# Neural-network predictions for known or invented materials (not calculations)

SrMgPtAg (space group R3m, rhombohedral) by ML-r2SCAN -> free-carrier plasma frequency 4.93 eV
Y2Nb4Ni6Al (space group R-3m, rhombohedral) by ML-r²SCAN, from the Fermi surface -> directionally averaged Drude plasma energy 2.48 eV
Ta3Be3Nb2V2Si2 (space group P-31c, trigonal) by ML-r2SCAN -> free-carrier plasma frequency 2.71 eV
Nb2CoPd6 (space group C2/m) by ML-r2SCAN -> free-carrier plasma frequency 2.87 eV